Estimates from a network trained on simulations (not simulated directly)

Na3P4 [R-3c]
functional: ML-HSE06 with spin-orbit coupling
predicted E_gap: 1.92 eV

AgAlSnTe4 [I-4]
functional: ML-HSE06+D3
predicted E_gap: 1.22 eV

Y4Sc2RuO8 [P1]
functional: ML-HSE06
predicted E_gap: 1.73 eV

RbCdGaF6 [Imma]
functional: ML-HSE06
predicted E_gap: 6.06 eV

PtIr3O8 [Cmmm]
functional: ML-HSE06
predicted E_gap: 0.00 eV

Cd4BeSe5 [I-4]
functional: ML-HSEsol
predicted E_gap: 1.92 eV

Ba2C6F3 [P-3m1]
functional: ML-HSE06
predicted E_gap: 0.00 eV

Li15Be7GaCl32 [Cm]
functional: ML-HSE06
predicted E_gap: 5.62 eV

Sm15Au16InO48 [Cm]
functional: ML-HSE06
remark: 4f levels left out
predicted E_gap: 3.17 eV

SrSb3Se6 [P21/m]
functional: ML-HSE06
predicted E_gap: 0.00 eV

C18H16ClN3O2 [P-1]
functional: ML-HSE06
predicted E_gap: 3.50 eV

NiYbYWF6 [P2_1]
functional: ML-HSE06
predicted E_gap: 1.24 eV